Estimated by a model fitted to DFT

ML-estimated HSE06 run on monoclinic ZrO2 (space group #14), pair made of an interstitial beryllium atom and a substitutional lutetium impurity at the zirconium site finished: binding energy for (Lu_{Zr}-Be_{i})[-1] formed from Lu_{Zr}[-1] + Be_{i}[0] (positive = bound) = 0.15 eV
ML-predicted HSE06 run on 4H-SiC, pair made of an interstitial hydrogen atom and a substitutional magnesium impurity at the carbon site (remark: shallow levels aren't counted) finished: (-1/0) charge transition level above the VBM = 1.45 eV
surrogate HSE06 run on α-CaF2, pair made of a substitutional oxygen impurity at the fluorine site and a substitutional carbon impurity at the calcium site finished: binding energy for (C_{Ca}-O_{F})[+2] formed from C_{Ca}[+2] + O_{F}[0] (positive = bound) = 1.19 eV
ML-estimated HSE06 run on diamond cubic Si (space group #227), pair made of an interstitial carbon atom and a silicon vacancy (remark: shallow levels aren't counted) finished: (0/+1) charge transition level above the VBM = 0.27 eV